Estimates for ideal, clean interfaces

## hexagonal Mo₂GaC(0001) on tetragonal Ga₂AsP(100) [zincblende (110)]
ML-r2SCAN+rVV10 results
remark: this method failed a lab check: work of separation
work of separation per unit area: 3.26 J/m2

## Fm-3m K2PtCl6(100) on Fm-3m HoN(100)
ML-r2SCAN+rVV10 results
work of separation per unit area: 0.39 J/m2

## hexagonal SrPd₅(0001) on hexagonal Ta₃AlC₂(0001)
ML-r2SCAN+rVV10 results
work of separation per unit area: 5.34 J/m2

## cementite-type Cr₃C(001) on hcp Lu(10-10)
ML-r2SCAN+rVV10 results
work of separation per unit area: 4.05 J/m2

## orthorhombic CrB(111) on kagome CoSn(20-21)
ML-r2SCAN+rVV10 results
work of separation per unit area: 3.31 J/m2

## hexagonal Sc₅Ge₃(10-10) on PbFCl-type LaSF(101)
ML-r2SCAN+rVV10 results
remark: this method failed a lab check: work of separation
work of separation per unit area: 1.77 J/m2

## hexagonal PtSn(10-10) on tetragonal ZnSiAs₂(110)
ML-r2SCAN+rVV10 results
remark: this method failed a lab check: work of separation
work of separation per unit area: 1.56 J/m2

## hexagonal Mg(10-11) on monoclinic TiO(001)
ML-r2SCAN+rVV10 results
work of separation per unit area: 1.66 J/m2

## monoclinic Ni₅Ge₃(110) on monoclinic Ga₂O₃(100)
ML-r2SCAN+rVV10 results
remark: this method failed a lab check: work of separation
work of separation per unit area: 0.9 J/m2

## cubic RuSi(110) on orthorhombic Si₂CN₄(100)
ML-r2SCAN+rVV10 results
work of separation per unit area: 1.7 J/m2

## P-6m2 MoP(0001) on Fm-3m ScSb(100)
ML-r2SCAN+rVV10 results
work of separation per unit area: 3.25 J/m2

## hexagonal NbSe₂(0001) on cubic Nb₃Ge(100)
ML-r2SCAN+rVV10 results
work of separation per unit area: 2.22 J/m2

## tetragonal Sn(101) on orthorhombic Ta₅B₆(111)
ML-r2SCAN+rVV10 results
work of separation per unit area: 2.64 J/m2

## bcc Mo(110) on rhombohedral YI₃(0001)
ML-r2SCAN+rVV10 results
remark: this method failed a lab check: work of separation
work of separation per unit area: 0.53 J/m2

## β′-TaRu(110) on CsCl-type ThTe(111)
ML-r2SCAN+rVV10 results
work of separation per unit area: 2.88 J/m2

## trigonal PtSe₂(0001) on hexagonal C(0001)
ML-r2SCAN+rVV10 results
work of separation per unit area: 0.33 J/m2

## film of Mg(0001) on MgB-ended MgB₂(10−14) (aluminium diboride structure)
ML-r2SCAN+rVV10 results
remark: this method has passed no lab check, and failed one on pairs that react
interface separation energy: 1.73 J/m2

## film of CuZn(110) on ZrSi(111) (FeB structure)
ML-r2SCAN+rVV10 results
remark: this method has passed no lab check, and failed one on pairs that react
interface separation energy: 2.68 J/m2

## cubic SrPd₂(111) on rosiaite-type PbSb₂O₆(11-20)
ML-r2SCAN+rVV10 results
remark: this method failed a lab check: work of separation
work of separation per unit area: 2.14 J/m2

## orthorhombic Y₃Ge₄(001) on tetragonal NbAs(103)
ML-r2SCAN+rVV10 results
work of separation per unit area: 1.74 J/m2

## rhombohedral MoS₂(0001) on cubic Ho₂O₃(110)
ML-r2SCAN+rVV10 results
work of separation per unit area: 0.47 J/m2

## film of Tl(0001) on NbN(001) (rock salt structure)
ML-r2SCAN+rVV10 results
remark: this method has passed no lab check, and failed one on pairs that react
interface separation energy: 1.05 J/m2

## half-Heusler LiZnN(110) on monoclinic TiS₃(10-1)
ML-r2SCAN+rVV10 results
work of separation per unit area: 1.43 J/m2

## rhombohedral MgPdF₆(11-20) on hexagonal BeO(10-10)
ML-r2SCAN+rVV10 results
work of separation per unit area: 0.55 J/m2

## hexagonal Re(0001) on fluorite CaF₂(111)
ML-r2SCAN+rVV10 results
remark: this method failed a lab check: work of separation
work of separation per unit area: 0.5 J/m2

## orthorhombic IrGe(001) on cubic SrF₂(111)
ML-r2SCAN+rVV10 results
remark: this method failed a lab check: work of separation
work of separation per unit area: 0.54 J/m2

## P213 PdGa(111) on Pnma PdGe(011)
ML-r2SCAN+rVV10 results
work of separation per unit area: 2.61 J/m2

## orthorhombic Ca₂SiO₄(010) on orthorhombic CaCl₂(110)
ML-r2SCAN+rVV10 results
work of separation per unit area: 0.84 J/m2

## orthorhombic Cu₃Sn(001) on hexagonal Ta₄AlC₃(0001)
ML-r2SCAN+rVV10 results
work of separation per unit area: 3.4 J/m2

## hexagonal GaN(11-20) on α-Cr₂O₃(01-12)
ML-r2SCAN+rVV10 results
work of separation per unit area: 3.07 J/m2

## hexagonal PtSb(10-11) on rhombohedral SrCN₂(01-12)
ML-r2SCAN+rVV10 results
remark: this method failed a lab check: work of separation
work of separation per unit area: 0.71 J/m2

## tetragonal KGa₃(112) on tetragonal K₂UO₄(001)
ML-r2SCAN+rVV10 results
work of separation per unit area: 0.51 J/m2